Learned estimates of DFT results (not calculations):

We ran ML-r2SCAN on a neutral O vacancy in GaCo6SiWO15 (space group I-4) (O-rich) and found that its ΔEf is 3.58 eV. When a neutral Ru vacancy in Ti5V10Ag4Ru6 (space group I4/mmm) (Ru-rich) is calculated with ML-r2SCAN, the ΔEf is 2.88 eV. When a neutral Ni vacancy in W2Ni3P (space group R-3m) (Ni-rich) is calculated with ML-r2SCAN, the ΔEf is 1.63 eV. When a neutral vacant Sc site in orthorhombic TbScS3 (space group Pnma) (Sc-rich limit) is calculated with ML-r2SCAN, the ΔEf is 8.33 eV. When a neutral N vacancy in Y3W5N12 (space group Ia-3d) (N-rich) is calculated with ML-r2SCAN, the ΔEf is 1.65 eV. We ran ML-r2SCAN+rVV10 on a neutral vacant Nb site in trigonal NbPdSn8 (space group P-31c) (Nb-rich limit) and found that its ΔEf is 1.30 eV. When a neutral vacant O site in cubic Be2Nb2O7 (space group Fd-3m) (O-rich limit) is calculated with ML-r2SCAN, the ΔEf is 4.66 eV. We ran ML-r2SCAN on a neutral vacant Cr site in monoclinic HfCrMn (space group Pm) (Cr-rich limit) and found that its ΔEf is 1.95 eV.